stack of two Ta2AgF12 monolayers; ML-r²SCAN+rVV10 (remark: this method failed a lab check); interfacial work of separation 0.259 J m-2
stack of two MoCdTeO6 monolayers; ML-r²SCAN+rVV10 (remark: this method failed a lab check); interfacial work of separation 0.552 J m-2
stack of two WS2 monolayers; ML-r²SCAN+rVV10 (remark: this method failed a lab check); interfacial work of separation 0.344 J m-2
stack of two GeI2 monolayers; ML-r²SCAN+rVV10 (remark: this method failed a lab check); interfacial work of separation 0.202 J m-2